Output of a DFT surrogate for possibly hypothetical materials

At the ML-r²SCAN+U level, LiNiTe₂O₈ [P1̄, triclinic] shows a predicted least direct gap slope with log volume of -0.40 eV. According to ML-DFT (r2SCAN), CaNiSn [Pnma] has a least unscreened plasma energy over polarisations of 2.95 eV. At the ML-DFT (r2SCAN) level, Tl5BiMo4O16 [C2/c] shows a r2SCAN gap without the coupling of 3.43 eV. According to ML-DFT (r2SCAN), VWMo [Cm, monoclinic] has a daylight through a 10 nm film of 16.6 %. At the ML-DFT (r2SCAN) level, Ca₂Mn₂OSe₂F₂ [I4/mmm, tetragonal] shows an isochoric specific heat at 298 K of 0.508 J/(g K). At the ML-DFT (r2SCAN) level, Ba₃O₂(BO₄) [Cmc2₁, orthorhombic] shows a hole density of states mass of 7.0 m_e. At the ML-r²SCAN+U level, the (100) surface of GaCrWO6 [P42nm] shows a predicted gap at face of 1.60 eV. At the ML-r²SCAN shifted to the HSE06 gap level, K₃PtHS₂O₆Cl₂ [Cmc2₁, orthorhombic] shows a refractive index at 589 nm of 1.74.